| compound | space group | case | method | remark | result |
|---|---|---|---|---|---|
| Th2La3N | Immm, no. 71 | (010) facet | an ML model of the study of adsorption in HSE06+D4 (starting from r2SCAN's structures) | - | OH adsorption energy (HSE06+D4) -2.4 eV |
| amorphous (HfO2)0.611(Al2O3)0.243(Ta2O5)0.104(La2O3)0.042 | - | - | ML-r2SCAN+rVV10 | a learned potential made the glass | density ρ 7.3 g/cm³ |
| spinel Fe2GeO4 | - | - | ML-r2SCAN+U, with HSE06's ε∞ | - | static dielectric constant κ 11 |
| Cu2HgSiSe2S2 | Fmm2 | F on Se's site, in the growth that favours it most | ML-r2SCAN with HSE06 band edges | further charges may be stable | defect formation enthalpy with the Fermi energy at midgap 1.0 eV |
| Te2SbS3 | Pm, no. 6 | - | ML-r2SCAN+rVV10 | - | modulus of elasticity in shear 12 GPa |
| AlTaO4 | P2/c | O vacancy | ML-r2SCAN with HSE06 band edges | further charges may be stable | (+/0) charge transition level above the VBM 4.1 eV |
| amorphous In6Sb46Se48 (at.%) | - | - | ML-r2SCAN+rVV10 | a learned potential made the glass | elastic modulus (E) 24 GPa |
| ULi4K2O6 | P-3m1, no. 164 | - | ML-r²SCAN | - | estimated bandgap 2.4 eV |
| Ga2HoGe2 | I4/mmm, no. 139 | - | ML-r²SCAN | - | plasma energy ħω_p (r2SCAN) 5.9 eV |
| BeRb2GeTe2Se2 | C2/c, no. 15 | - | ML-PBEsol | - | compression modulus 16 GPa |
| WBi2O6 | P2_12_12_1, no. 19 | interstitial Bi diffusion, ion charge: 3, path: the easiest | ML-r2SCAN on a learned potential's paths | - | Em 0.6 eV |
| Ga16Bi7PS32 | I4, no. 79 | (001) facet | ML-r2SCAN+rVV10 | - | valence band maximum below the vacuum level 5.7 eV |
| amorphous Al69Cu24Si7 oxynitride with 47% N | - | - | ML-r2SCAN with HSE06's shift | a learned potential made the glass; this method failed a lab check | estimated Tauc gap 3.7 eV |
| Cu6As4S9 | P2_1, no. 4 | for T = 300 K | ML-r2SCAN+rVV10 | - | monoisotopic lattice thermal conductivity 2.9 W/m·K |
| amorphous Si81Sc11Y8 oxynitride with 38% N | - | - | ML-r²SCAN | a learned potential made the glass | estimated E_gap (incl. tail states) 3.3 eV |
| Ir2As | Pnma | Ir migration by the vacancy mechanism, path: the easiest | ML-r2SCAN on a learned potential's paths | - | Em 1.9 eV |